Machine-learning estimates, not calculations

Calculations on a ZrPtGe(101)/AlN(101̄0) stack with estimated r²SCAN+rVV10 (remark: this method failed a lab check: work of separation) yield an ideal work of separation (W_sep) of 2.3 J/m^2.
With estimated r²SCAN+rVV10, we obtain for a Ti₃Al(0001)/hexagonal MoS₂(0001) stack (remark: this method failed a lab check: work of separation) an ideal work of separation (W_sep) of 1.7 J/m^2.